Rough figures, taken from calculations and perturbed at random.

According to approximate r2SCAN meta-GGA, the dopant energy difference (Si₀.₇₅Ge₀.₂₅ interior minus Si interior) for interstitial lithium at the interface of Si₀.₇₅Ge₀.₂₅ grown on (001)-oriented silicon (2D concentration of 1.69×10¹⁴ atoms per cm²) (remark: the alloy is an ordered stand-in) equals about -0.1 eV.
Here the energy to move the impurity from the Si₀.₂₅Ge₀.₇₅ interior to the germanium interior for Se substituting for Ge or Si at the interface of Ge grown on Si₀.₂₅Ge₀.₇₅(001) (2D concentration of 1.59×10¹⁴ atoms per cm²) (remark: the alloy is an ordered stand-in) is given by approximate HSE06 hybrid DFT as about -0.07 eV.
Next is Be replacing Al or Ga at the interface of AlAs grown on GaAs(001) (2D concentration of 1.56×10¹⁴ atoms per cm²), where approximate HSE06 hybrid DFT puts the partitioning energy (bulk AlAs minus bulk GaAs) at about 0.4 eV.
Estimated partitioning energy (bulk In₀.₅Ga₀.₅P minus bulk GaAs) for S in place of As or P at the interface of In0.5Ga0.5P on GaAs(001) (1.56×10¹⁴ per cm²) (approximate r2SCAN meta-GGA): about -0.34 eV.
At the approximate r2SCAN meta-GGA level, the dopant energy difference (Si₀.₅Ge₀.₅ interior minus Si interior) for Bi in place of Ge or Si at the interface of Si0.5Ge0.5 on Si(111) (1.95×10¹⁴ per cm²) (remark: the alloy is an ordered stand-in) is 0.2 eV.
Here the E(impurity in Ge) − E(impurity in Si) for interstitial Li at the Ge/Si(110) interface (2D concentration of 1.59×10¹⁴ atoms per cm²) is given by approximate HSE06 hybrid DFT as -0.16 eV.
This section concerns Si₀.₇₅Ge₀.₂₅ on (110) Si with Bi substitution for either Ge or Si at the interface (2D concentration of 1.19×10¹⁴ atoms per cm²) (remark: the alloy is an ordered stand-in), whose dopant energy difference (Si₀.₇₅Ge₀.₂₅ interior minus Si interior) in approximate r2SCAN meta-GGA is about 0.1 eV.
The approximate HSE06 hybrid DFT data give the E(impurity in Ge) − E(impurity in Si) for interstitial F at the Ge/Si(111) interface (2D concentration of 1.95×10¹⁴ atoms per cm²) (remark: another sort of site lies lower) as about 0.14 eV.
With exchange and correlation described by approximate r2SCAN meta-GGA, the dopant energy difference (Si₀.₇₅Ge₀.₂₅ interior minus Si interior) for interstitial fluorine at the interface of Si₀.₇₅Ge₀.₂₅ grown on (110)-oriented silicon (2D concentration of 1.19×10¹⁴ atoms per cm²) (remark: the alloy is an ordered stand-in) is 0.00 eV.
For Sc replacing Al or Ga at the interface of Al₀.₂₅Ga₀.₇₅As grown on GaAs(001) (2D concentration of 1.56×10¹⁴ atoms per cm²), the approximate r2SCAN meta-GGA partitioning energy (bulk Al₀.₂₅Ga₀.₇₅As minus bulk GaAs) is -0.15 eV.
System: Si₀.₇₅Ge₀.₂₅ on (001) Si with In substitution for either Ge or Si at the interface (2D concentration of 1.69×10¹⁴ atoms per cm²) (remark: the alloy is an ordered stand-in); functional: approximate HSE06 hybrid DFT; dopant energy difference (Si₀.₇₅Ge₀.₂₅ interior minus Si interior): -0.24 eV.
As for Bi in place of Ge or Si at the interface of Si0.75Ge0.25 on Si(110) (1.19×10¹⁴ per cm²) (remark: the alloy is an ordered stand-in), the dopant energy difference (Si₀.₇₅Ge₀.₂₅ interior minus Si interior) with approximate r2SCAN meta-GGA comes out at about -0.15 eV.
Approximate HSE06 hybrid DFT | Si₀.₅Ge₀.₅ on (001) Si with N substitution for either Ge or Si at the interface (2D concentration of 1.69×10¹⁴ atoms per cm²) (remark: another sort of site lies lower; the alloy is an ordered stand-in) | dopant energy difference (Si₀.₅Ge₀.₅ interior minus Si interior) | 0.10 eV
In the case of Sn replacing Al or Ga at the interface of Al₀.₂₅Ga₀.₇₅N grown on GaN(0001) (2D concentration of 2.85×10¹⁴ atoms per cm²), the partitioning energy (bulk Al₀.₂₅Ga₀.₇₅N minus bulk GaN) from approximate r2SCAN meta-GGA is about 0.26 eV.
With exchange and correlation described by approximate HSE06 hybrid DFT, the E(impurity in Ge) − E(impurity in Si) for a substitutional Se impurity (Ge or Si site) at the Ge-on-Si(110) interface (2D concentration of 1.59×10¹⁴ atoms per cm²) is about -0.28 eV.
For the energy to move the impurity from the Si₀.₂₅Ge₀.₇₅ interior to the germanium interior for Pb in place of Ge or Si at the interface of Ge on Si0.25Ge0.75(001) (1.59×10¹⁴ per cm²) (remark: the alloy is an ordered stand-in), the approximate HSE06 hybrid DFT value is -0.1 eV.
In approximate r2SCAN meta-GGA, the partitioning energy (bulk Al₀.₂₅Ga₀.₇₅As minus bulk GaAs) associated with interstitial F at the Al₀.₂₅Ga₀.₇₅As/GaAs(001) interface (2D concentration of 1.56×10¹⁴ atoms per cm²) is -0.4 eV.
